compound; space group; system; theory; remark; E(0/-) - E_VBM [eV]
hexagonal ScAlCO; P63mc; Zn_Al; ML-r2SCAN with HSE06 band edges; further charges may be stable; 0.15
tetragonal SiO2; I-42d; B_Si; ML-r2SCAN with HSE06 band edges; further charges may be stable; 3.21
triclinic K8Bi12As2Pb2S21; P-1; C_S; ML-DD-RSH-CAM; further charges may be stable; 0.88
cubic BaF2; Fm-3m; H_i; ML-HSE06; further charges may be stable; 5.99
monoclinic Sb2(SO4)3; P21/c; H_i; ML-r2SCAN with HSE06 band edges; further charges may be stable; 3.23
orthorhombic AsS; Pbcn; C_S; ML-r2SCAN+rVV10 with HSE06 band edges; further charges may be stable; 0.47
orthorhombic HgCd2Te3; Cmc21; Li_Hg; ML-HSE06; further charges may be stable; 0.03
triclinic Li2VO2(AsO4); P-1; N_O; ML-r2SCAN with HSE06 band edges; further charges may be stable; 2.40
tetragonal InAlAs2; P-4m2; Fe_Al; ML-HSE06; further charges may be stable; 0.60
SrLaInO4; Pca21; Mg on La's site; ML-r2SCAN with HSE06 band edges; further charges may be stable; 0.93
tetragonal CdP2; I4122; N_P; ML-DD-RSH-CAM; further charges may be stable; 1.62
cubic Au3NbSe4; P-43m; v_Au; ML-r2SCAN with HSE06 band edges; further charges may be stable; 0.04